Estimated by a model fitted to DFT

Calculations on Sr(C) diffusing via V(C) in the +2 charge state in SiC in F-43m (3C) with ML-predicted r2SCAN yield a migration barrier of 5.22 eV.